Estimated by a model fitted to DFT

When a film of Zr5Te6 (11-20) (P-3m1) on Ta2Se3 (10-1) (P2_1/m) is calculated with ML-predicted r2SCAN+rVV10, the work of separation per unit area is 0.85 J m-2.

When a film of LaCuO2 (01-12) (R-3m) on gadolinium tantalate (11-1) (P2/c) is calculated with ML-predicted r2SCAN+rVV10, the work of separation per unit area is 1.3 J m-2.

When a film of lead(II) oxide (100) (Pbcm) on BaPdS2 (010) (Cmcm) is calculated with ML-predicted r2SCAN+rVV10, the work of separation per unit area is 0.47 J m-2.

When a film of NdZn (111) (Pm-3m) on potassium fluoride (100) (Fm-3m) is calculated with ML-predicted r2SCAN+rVV10 (remark: this method failed a lab check: work of separation), the work of separation per unit area is 0.56 J m-2.

When a film of zirconium silicon selenide (001) (P4/nmm) on NbIr3 (100) (Pm-3m) is calculated with ML-predicted r2SCAN+rVV10, the work of separation per unit area is 2.05 J m-2.

When a film of cobalt disilicide (111) (Fm-3m) on tungsten disilicide (001) (I4/mmm) is calculated with ML-predicted r2SCAN+rVV10, the work of separation per unit area is 3.15 J m-2.

When a film of sodium oxide (110) (Fm-3m) on barium titanate (100) (Amm2) is calculated with ML-predicted r2SCAN+rVV10, the work of separation per unit area is 1.66 J m-2.

When a film of vanadium (100) (Im-3m) on CoSn (10-10) (P6/mmm) is calculated with ML-predicted r2SCAN+rVV10, the work of separation per unit area is 3.78 J m-2.

We ran ML-predicted r2SCAN+rVV10 on a film of gold (111) (Fm-3m) on Ba2ZrS4 (001) (I4/mmm) (remark: this method failed a lab check: work of separation) and found that its work of separation per unit area is 0.86 J m-2.

We ran ML-predicted r2SCAN+rVV10 on a film of scandium monosilicide (010) (Cmcm) on Zr5Te4 (100) (I4/m) and found that its work of separation per unit area is 0.99 J m-2.

We ran ML-predicted r2SCAN+rVV10 on a film of zirconium monotelluride (10-11) (P-6m2) on chrome carbide (001) (Pnma) and found that its work of separation per unit area is 3.16 J m-2.

When a film of LaRh (001) (Cmcm) on copper(I) iodide (100) (F-43m) is calculated with ML-predicted r2SCAN+rVV10 (remark: this method failed a lab check: work of separation), the work of separation per unit area is 1.34 J m-2.

When Pm-3m VIr3(111) on P63/mmc Cd(0001) is calculated with ML-predicted r2SCAN+rVV10, the work of separation per unit area is 2.73 J m-2.

When a film of SrAg5 (0001) (P6/mmm) on gallium selenide (0001) (P-6m2) is calculated with ML-predicted r2SCAN+rVV10 (remark: this method failed a lab check: work of separation), the work of separation per unit area is 0.57 J m-2.

When a film of chromium monoboride (021) (Cmcm) on Ba5Ta4O15 (0001) (P-3m1) is calculated with ML-predicted r2SCAN+rVV10 (remark: this method failed a lab check: work of separation), the work of separation per unit area is 0.59 J m-2.

When a film of VRh3 (100) (Pm-3m) on scandium monogermanide (111) (Cmcm) is calculated with ML-predicted r2SCAN+rVV10, the work of separation per unit area is 3.86 J m-2.